# ML estimates

interface between Pt3Ag and Al2O3 by ML-DFT (r2SCAN) (remark: a learned potential made the glass; this method failed a lab check) → effective metal work function 4.81 eV
monolayer α-In2Se3 (tetrahedral In down) on CoSi2(111) by ML-r²SCAN+rVV10 → unrelaxed work of separation W_sep 0.31 J/m^2
BaCa2P2 (space group P-3m1, No. 164) by ML-DFT (r2SCAN) → effective mass of holes 1.90 mₑ
film of monoclinic HfO2 (10-1) on tetragonal SeO2 (100) by ML-r²SCAN+rVV10 (remark: this method failed a lab check) → ideal work of separation 0.74 J/m^2
Al0.125Ga0.875Sb/In0.625Al0.375As0.9375P0.0625 interface, coherently strained to (110)-oriented In0.045Ga0.955As by ML-HSE06+SOC (remark: this method failed a lab check) → electron barrier from the first layer into the second layer -0.02 eV
Rh2O3(II)-type Ga2O3, point defect H_i by ML-r²SCAN with HSE06 band edges (remark: further charges may be stable) → (+/0) thermodynamic transition level above the valence band edge 4.32 eV
Cs20Ir2Pt3Au10 (space group I-42d, No. 122) by ML-DFT (r2SCAN) (remark: without LO-TO splitting) → highest phonon wavenumber at q = 0 (without LO–TO splitting) 167 1/cm
GeCo3 (space group Pm-3m, No. 221) by ML-DFT (r2SCAN) → E_form 0.07 eV/atom